Surrogate-model predictions

[estimated HSE06 hybrid DFT] HfO2 (Pca21), Se on O's site next to Ti on Hf's site (remark: shallow levels aren't counted): trap level E_t − E_v (6+/4+) = 0.64 eV
[ML-HSE06 hybrid DFT] 3C-SiC, chromium–aluminum complex (Cr(i)–Al(Si)) (remark: shallow levels aren't counted): trap level E_t − E_v (2+/+) = 0.78 eV